Surrogate-model predictions

ML-estimated r2SCAN+rVV10 predicts that a hexagonal Pt$_{2}$Ge(10$\bar{1}$0)/cubic GaP(100) stack (remark: this method failed a lab check: work of separation) has an ideal work of separation of 2.67 J/m2.